README: all listed values are machine-learned estimates of what the stated method would give and should not be cited as calculations or measurements. Some random noise has been added.

For an extra W atom between lattice sites at the interface of Hf5Ge3 on Si(110) (remark: an idealized interface), the segregation energy (negative when the best interface site is more stable than a site inside the semiconductor) at the ML-estimated r2SCAN level of theory is about -4.2 eV.
Based on ML-estimated r2SCAN, the work of separation (relaxed, with the impurity staying on whichever surface gives the lower energy) for an interface holding F impurities at 1.2e15 cm⁻² between Ir(111) and Na2O(111) (antifluorite structure) (remark: not checked against measurements) is estimated at 1.3 J/m².
For a system consisting of substitutional La on the Mo site directly beside the As-on-S substitution in bulk 2H-MoS2, the ML-estimated HSE06 pair binding strength (energy by which the neutral pair lies below its separate neutral constituents) is about 0.3 eV.
The neutral-state binding energy that ML-estimated HSE06 assigns to one Ru atom in place of a host Si atom paired with Sr on the Si sublattice at nearest-neighbour distance in SiGe, ordered as zinc blende (the real alloy is random) is 1.06 eV.
Within ML-estimated HSE06, the neutral-pair binding energy (positive when the pair is more stable than its separate neutral parts) for the Mo_Ge substitutional defect next to Hf at an interstitial site in Ge (Fd-3m) comes to 2.5 eV.
Next is Zr on the Ga sublattice immediately neighbouring Au on the Ga sublattice in Ga2O3 (C2/m), where ML-estimated HSE06 puts the binding energy (cost of moving the two defects far apart, all species neutral) at about 2.13 eV.
The ML-estimated r2SCAN+rVV10 data give the work of separation (relaxed, with the impurity staying on whichever surface gives the lower energy) for Ni(111) on RuO2(100) (rutile structure) with 7.2e14 atoms/cm² of O trapped beneath the film (remark: this method has passed no lab check, and failed one on pairs that react) as 2.1 J/m2.
If ML-estimated HSE06 is used for a defect pair in hafnon, HfSiO4 with an extra C atom between lattice sites next to the Ru interstitial, the resulting binding energy (neutral pair relative to its separate neutral parts, positive if bound) is 4.9 eV.
For the Cd-on-Si substitution with interstitial Mo as its nearest neighbour in silicon, the pair binding strength (energy by which the neutral pair lies below its separate neutral constituents) expected from ML-estimated HSE06 is 2.02 eV.
When an interstitial Sc atom at the interface of TiNi3 on Si(111) (remark: an idealized interface) is treated with ML-estimated r2SCAN, the segregation energy per atom (most stable interface position minus a position inside the semiconductor) is -3.0 eV.
In this work, the segregation energy for the O interstitial at the NbSi2 (CrSi2 type)/SiGe(001) interface (remark: an idealized interface) at the ML-estimated r2SCAN level is -1.8 eV.
What does ML-estimated r2SCAN give for the segregation energy (energy change on moving the dopant from inside the semiconductor to its most stable interface site) of the NbC (rock salt)/Si(001) heterointerface hosting In substituting for Si (remark: an idealized interface)? -1.5 eV.
Checked the ML-estimated HSE06 pairing energy (isolated neutral defects minus neutral pair, positive if bound) for a complex of Sb at a site normally held by W and an interstitial Co atom at nearest-neighbour separation in bulk 2H-WS2 and got 1.1 eV.
As for substitutional Na on the Ge site as a nearest neighbour of an interstitial vanadium atom in SiGe, ordered as zinc blende (the real alloy is random) (remark: all defects neutral), the defect-pair binding energy with ML-estimated HSE06 comes out at 2.7 eV.
Applied to Se occupying one Si site at the boundary between Si(111) and a film of MoAl5 (relaxed from COD 1522874) (remark: an idealized interface), ML-estimated r2SCAN gives the segregation energy (energy change on moving the dopant from inside the semiconductor to its most stable interface site) as about -1.67 eV.
